1. GaN(000-1)/ZrGa$_2$ interface: ML-r²SCAN with HSE06 band edges (remark: this method failed a lab check) electron barrier 0.71 eV
2. β-Ga$_2$O$_3$(-201)/Be interface: ML-r²SCAN with HSE06 band edges (remark: this method failed a lab check) electron barrier -0.50 eV
3. InGaAs$_2$(110)/ZrVSi interface: ML-r²SCAN with HSE06 band edges (remark: this method failed a lab check) electron barrier -0.14 eV
4. 6H-SiC(0001)/Au$_3$Cu interface: ML-r²SCAN with HSE06 band edges (remark: this method failed a lab check) electron barrier 1.38 eV
5. Si(001)/Mo$_2$N interface, with interfacial Ga: ML-r²SCAN with HSE06 band edges (remark: this method failed a lab check) electron barrier 0.59 eV
6. O-terminated diamond(110)/Au$_3$Cu interface: ML-r²SCAN with HSE06 band edges (remark: this method failed a lab check) electron barrier 2.95 eV
7. diamond(110)/ScAg$_4$ interface: ML-r²SCAN with HSE06 band edges (remark: this method failed a lab check) electron barrier 4.18 eV
8. In$_2$AsP(110)/Zr$_2$Pd interface: ML-r²SCAN with HSE06 band edges (remark: this method failed a lab check) electron barrier -0.10 eV
9. CdZnTe$_2$(001)/ErSi interface: ML-r²SCAN with HSE06 band edges (remark: this method failed a lab check; 4f levels left out) electron barrier 0.49 eV
10. 6H-SiC(0001)/FeB$_4$ interface: ML-r²SCAN with HSE06 band edges (remark: this method failed a lab check) electron barrier 0.43 eV
11. α-Ga$_2$O$_3$(0001)/Pt$_7$Cu interface: ML-r²SCAN with HSE06 band edges (remark: this method failed a lab check) electron barrier 1.72 eV
12. diamond(111)/Co interface: ML-r²SCAN with HSE06 band edges (remark: this method failed a lab check) electron barrier 4.33 eV
13. InAlP$_2$(110)/PdCoO$_2$ interface: ML-r²SCAN with HSE06 band edges (remark: this method failed a lab check) electron barrier 1.19 eV
14. V3Pt on GaN(0001): ML-r²SCAN with HSE06 band edges (remark: this method failed a lab check) electron barrier 0.48 eV
15. 4H-SiC(000-1)/La$_4$Rh$_3$ interface: ML-r²SCAN with HSE06 band edges (remark: this method failed a lab check) electron barrier 1.87 eV
16. Ge(001)/Ca$_5$Au$_3$ interface: ML-r²SCAN with HSE06 band edges (remark: this method failed a lab check) electron barrier 0.27 eV
17. YZn12 on O-terminated diamond(111): ML-r²SCAN with HSE06 band edges (remark: this method failed a lab check) electron barrier 4.32 eV
18. Si(001)/WIr interface, with interfacial Ir: ML-r²SCAN with HSE06 band edges (remark: this method failed a lab check) electron barrier 0.70 eV
19. Mo on AlGaN2(000-1): ML-r²SCAN with HSE06 band edges (remark: this method failed a lab check) electron barrier 1.90 eV
20. Si(001)/NbRh interface: ML-r²SCAN with HSE06 band edges (remark: this method failed a lab check) electron barrier 0.51 eV
21. H-terminated diamond(001)/TiCu$_2$Al interface: ML-r²SCAN with HSE06 band edges (remark: this method failed a lab check) electron barrier 4.91 eV
22. GaP(110)/AuZn interface: ML-r²SCAN with HSE06 band edges (remark: this method failed a lab check) electron barrier 1.50 eV
23. ZnSe(110)/HfIr$_3$ interface: ML-r²SCAN with HSE06 band edges (remark: this method failed a lab check) electron barrier 0.80 eV
24. ZnO(000-1)/Pt$_3$Ga interface: ML-r²SCAN with HSE06 band edges (remark: this method failed a lab check) electron barrier 0.17 eV